Surrogate-model predictions for possibly hypothetical materials:

crystal	symmetry	functional	remark	result
amorphous Ge31Ga12As7Te50	-	ML-r2SCAN+D3	a learned potential made the glass	ΔEf -0.02 eV per atom
Mg(BF4)2	C2/m	ML-r2SCAN meta-GGA	-	hole eff. mass 12.2 mₑ
amorphous Zn62Mg30La8 oxide	-	ML-r2SCAN+rVV10	a learned potential made the glass	mass density (ρ) 4.91 g/cc
CdS0.375Te0.625/Zn0.375Cd0.625Te on CdTe(110)	-	ML-HSE06 + spin-orbit coupling	this method failed a lab check	conduction band offset Ec(Zn0.375Cd0.625Te) − Ec(CdS0.375Te0.625) 0.51 eV
V4S5	C2/m	ML-r2SCAN meta-GGA	-	estimated bandgap energy 0.04 eV
Ba5Rh2	Pmc21	ML-r2SCAN meta-GGA	-	ωp 1.40 eV
GeSe monolayer contacted by In(001)	-	ML-r2SCAN+rVV10 with HSE06 band edges	this method failed a lab check	n-SBH 0.75 eV
SrHoKS3	P1	ML-HSE06 hybrid DFT	4f levels left out	estimated bandgap energy 3.33 eV